Surrogate-model predictions (not calculations)

We ran ML-BEEF-vdW, on RPBE's structures on the (0001) surface of AlTiNS2 (space group P-3m1) and found that its O adsorption energy (BEEF-vdW) is 2.5 eV. When a (001)-oriented W2Fe3Pt3 surface (space group Pmmm) is calculated with ML-RPBE, the RPBE-calculated adsorption energy E_ads for OH is -0.5 eV.